Output of a DFT surrogate for real and hypothetical materials (not calculations).

Q: What does ML-HSE06 + SOC give for the interface of HgMgSe (Hg content 50%) with ZnMgTe (Zn content 31.25%), pseudomorphic on Zn0.3125Mg0.6875Te(001) (remark: this method failed a lab check)?
A: The VBO (Hg0.5Mg0.5Se − Zn0.3125Mg0.6875Te) is -0.15 eV.

Task: estimate the ML-HSE06 + SOC result for the interface of GaAs with GaAsP (P content 43.75%), pseudomorphic on In0.375Al0.625As(001) (remark: this method failed a lab check).
Answer: VBO (GaAs − GaAs0.5625P0.4375) 0.08 eV

Q: What does ML-HSE06 + SOC give for the interface of In0.125Ga0.875As0.8125P0.1875 with AlAs, pseudomorphic on AlAs0.9375P0.0625(001) (remark: this method failed a lab check)?
A: The VBO (In0.125Ga0.875As0.8125P0.1875 − AlAs) is 0.54 eV.

Task: estimate the ML-HSE06 + SOC result for the interface of In0.75Ga0.25As0.9375Sb0.0625 with ZnSeTe (Te content 6.25%), pseudomorphic on GaAs(001) (remark: this method failed a lab check).
Answer: VBO (In0.75Ga0.25As0.9375Sb0.0625 − ZnSe0.9375Te0.0625) 1.11 eV

Q: What does ML-HSE06 + SOC give for the interface of GaAsP (P content 75%) with Al0.5Ga0.5As0.6875Sb0.3125, pseudomorphic on InP(001) (remark: this method failed a lab check)?
A: The VBO (GaAs0.25P0.75 − Al0.5Ga0.5As0.6875Sb0.3125) is -0.06 eV.

Task: estimate the ML-HSE06 + SOC result for MgS0.9375Te0.0625/In0.625Al0.375As0.75P0.25 on GaAs(001) (remark: this method failed a lab check).
Answer: VBO (MgS0.9375Te0.0625 − In0.625Al0.375As0.75P0.25) -1.67 eV

Task: estimate the ML-HSE06 + SOC result for the interface of In0.625Al0.375As0.5Sb0.5 with Ge, pseudomorphic on GaSb(001) (remark: this method failed a lab check).
Answer: VBO (In0.625Al0.375As0.5Sb0.5 − Ge) -0.55 eV

Task: estimate the ML-HSE06 + SOC result for the interface of GaAs with In0.5Al0.125Ga0.375As0.5P0.5, pseudomorphic on Al0.5Ga0.5As(001) (remark: this method failed a lab check).
Answer: VBO (GaAs − In0.5Al0.125Ga0.375As0.5P0.5) 0.19 eV